The ML-estimated elastic modulus of C2 Mg1 Ti3 is generally given as 240 GPa.